ML estimates (not first-principles results):

Calculations on a film of cubic AgBr(100) on tetragonal AlInAs2(100) [zincblende (110)] with ML-r²SCAN+rVV10 with HSE06 band edges yield a valence band offset E_v(AgBr) − E_v(AlInAs2) of -1.10 eV. With ML-r²SCAN+rVV10 with HSE06 band edges, we obtain for a film of rhombohedral BiI3(01-12) on trigonal SrMg2Bi2(0001) a valence band offset E_v(BiI3) − E_v(SrMg2Bi2) of -2.41 eV. Calculations on Fm-3m SrSe(100) on R-3m LaCuO2(11-20), fit 2 with ML-r²SCAN+rVV10 with HSE06 band edges yield a valence band offset E_v(SrSe) − E_v(LaCuO2) of 0.80 eV. Calculations on a film of orthorhombic SrV2O6(100) on cubic AlP(110) with ML-r²SCAN+rVV10 with HSE06 band edges yield a valence band offset E_v(SrV2O6) − E_v(AlP) of -3.38 eV. With ML-r²SCAN+rVV10 with HSE06 band edges, we obtain for a film of TiO2(112) [I41/amd] on orthorhombic TlI(010) a valence band offset E_v(TiO2) − E_v(TlI) of -3.13 eV. Calculations on a film of monoclinic TiS3(10-1) on orthorhombic Sr2Nb2O7(010) with ML-r²SCAN+rVV10 with HSE06 band edges yield a valence band offset E_v(TiS3) − E_v(Sr2Nb2O7) of 2.42 eV. Calculations on a film of cubic GaAs(100) on monoclinic Cu2GeS3(010) with ML-r²SCAN+rVV10 with HSE06 band edges yield a valence band offset E_v(GaAs) − E_v(Cu2GeS3) of 0.09 eV. With ML-r²SCAN+rVV10 with HSE06 band edges, we obtain for Ama2 Sr2GeSe4(010) on P-3m1 La2O3(0001) a valence band offset E_v(Sr2GeSe4) − E_v(La2O3) of 1.18 eV. Calculations on a film of trigonal Tm2O2S(01-11) on monoclinic BiVO4(110) with ML-r²SCAN+rVV10 with HSE06 band edges (remark: 4f levels left out) yield a valence band offset E_v(Tm2O2S) − E_v(BiVO4) of 1.15 eV. Calculations on a film of tetragonal AgInS2(110) on orthorhombic CaTiO3(001) with ML-r²SCAN+rVV10 with HSE06 band edges yield a valence band offset E_v(AgInS2) − E_v(CaTiO3) of 2.10 eV. Calculations on a film of monoclinic Te2O5(001) on hexagonal KSnAs(10-10) with ML-r²SCAN+rVV10 with HSE06 band edges yield a valence band offset E_v(Te2O5) − E_v(KSnAs) of -3.33 eV. With ML-r²SCAN+rVV10 with HSE06 band edges, we obtain for a film of orthorhombic SiSe2(100) on trigonal ZrSe2(0001) a valence band offset E_v(SiSe2) − E_v(ZrSe2) of -0.42 eV. Calculations on a film of cubic NaI(100) on orthorhombic Rb2PtS2(011) with ML-r²SCAN+rVV10 with HSE06 band edges yield a valence band offset E_v(NaI) − E_v(Rb2PtS2) of -1.82 eV. With ML-r²SCAN+rVV10 with HSE06 band edges, we obtain for a film of cubic HoNiSb(110) on orthorhombic ScAlN2(010) [wurtzite (10-10)] (remark: 4f levels left out) a valence band offset E_v(HoNiSb) − E_v(ScAlN2) of 2.25 eV. With ML-r²SCAN+rVV10 with HSE06 band edges, we obtain for a film of monoclinic LaTaO4(100) on rhombohedral InSe(0001) a valence band offset E_v(LaTaO4) − E_v(InSe) of -1.19 eV. With ML-r²SCAN+rVV10 with HSE06 band edges, we obtain for P63/mmc BN(0001) on P-3m1 CaMg2Bi2(10-11) a valence band offset E_v(BN) − E_v(CaMg2Bi2) of -3.96 eV.